Estimated by a model fitted to DFT

β-Ga₂O₃, N(O)–Re(Ga) | ML-HSE06 | pairing energy (positive if bound) for EF at the CBM 0.22 eV
monoclinic ZrO₂ in P2₁/c, Ti(Zr)–Cᵢ | estimated HSE06 | pairing energy (positive if bound) for EF at midgap 0.83 eV
GaN, interstitial Ta (Taᵢ) diffusion, +5 charge state | ML-estimated r2SCAN | migration barrier 1.87 eV
monoclinic HfO₂ in P2₁/c, Ba(Hf)–Oᵢ | ML-estimated HSE06 | pairing energy (positive if bound) for Ba(Hf)⁻² + Oᵢ⁰ -> (Ba(Hf)-Oᵢ)⁻² 0.97 eV
hexagonal BN, interstitial Re (Reᵢ) diffusion, neutral | ML-estimated r2SCAN | migration barrier 0.57 eV
wurtzite BeO, B(Be)–B(Be) | estimated HSE06 | pairing energy (positive if bound) for neutral defects 3.21 eV
diamond-cubic C, vacancy-assisted diffusion of substitutional Ag on C sites, +2 charge state | estimated r2SCAN | migration barrier 8.44 eV
4H-SiC in P63mc, Cd on Si's site next to interstitial Mn | surrogate HSE06 | pairing energy (positive if bound) for EF at the CBM 0.67 eV
hexagonal La₂O₃, vacancy-assisted diffusion of substitutional Cl on O sites, +3 charge state | ML-estimated HSE06 | migration barrier 1.31 eV
SnO2 in P42/mnm, Fe migration by the interstitial mechanism, rutile, charge +1 | ML-estimated r2SCAN | migration barrier 0.31 eV
α-Al₂O₃, Mo(Al)–S(O) | ML-predicted HSE06 | pairing energy (positive if bound) for EF at the CBM 1 eV
MgO, Zn(Mg)–Hᵢ | surrogate HSE06 (remark: shallow levels aren't counted) | ε(+2/+1) − Ev 0.34 eV
InP, Ag(In)–Hf(In) | ML-estimated HSE06 (remark: shallow levels aren't counted) | ε(0/-1) − Ev 0.29 eV
wurtzite AlN in P63mc, Re on Al's site next to interstitial H | surrogate HSE06 (remark: shallow levels aren't counted) | ε(+4/+3) − Ev 0.01 eV
bixbyite In₂O₃ in Ia3̄, Mo(In)–Cuᵢ | ML-predicted HSE06 | pairing energy (positive if bound) for Mo(In)⁺² + Cuᵢ⁺¹ -> (Mo(In)-Cuᵢ)⁺³ -0.5 eV
Si, Coᵢ–Feᵢ | surrogate HSE06 | pairing energy (positive if bound) for Coᵢ⁺¹ + Feᵢ⁰ -> (Coᵢ-Feᵢ)⁺¹ 0.28 eV